Please note that all values here are machine-learned estimates of the indicated method's results, not actual calculations or measurements. Some random noise has been added.

For an interstitial Li atom immediately neighbouring one O atom in an interstitial position in BeO (P63mc), the pair binding strength (energy by which the neutral pair lies below its separate neutral constituents) expected from ML-estimated HSE06 is 4.46 eV.
For reference, the ML-estimated HSE06 defect-pair binding energy for one Cl atom in an interstitial position paired with a single As atom replacing O at nearest-neighbour distance in wurtzite BeO (remark: all defects neutral) is 0.8 eV.
Note that the ML-estimated HSE06 binding energy (separated minus paired, all defects neutral) for WSe2 (P63/mmc) with a single Fe atom replacing W sitting right next to one O atom in place of a host Se atom is about 0.1 eV.
According to ML-estimated HSE06, the defect binding energy (pair and separate parts all uncharged, positive means bound) for As on the O sublattice as a nearest neighbour of the Si-on-O substitution in SrTiO3 equals about 1.7 eV.
In the case of a single P atom replacing S with Cl substituting for S as its nearest neighbour in zinc-blende ZnS, the pair binding strength (energy by which the neutral pair lies below its separate neutral constituents) from ML-estimated HSE06 is 3.0 eV.
Within the ML-estimated HSE06 approximation, the defect-pair binding energy for a pair of adjacent defects in GaSb comprising an extra Mn atom between lattice sites and a single Cd atom replacing Ga (remark: all defects neutral) takes the value 1.3 eV.
For a defect pair in rhombohedral LaAlO3 with the Bi_O substitutional defect next to substitutional Pd on the Al site, ML-estimated HSE06 gives the defect binding energy (pair and separate parts all uncharged, positive means bound) as 1.3 eV.
Density functional theory with ML-estimated HSE06 puts the neutral-pair binding energy for a pair of adjacent defects in La2O3 comprising a single Ni interstitial and Ru at a site normally held by La at about 2.3 eV.
The table lists the ML-estimated HSE06 defect-pair binding energy for the 1NN complex of the F interstitial with a single Cl atom replacing O in GeO2 (P3121) (remark: all defects neutral) as 3.45 eV.
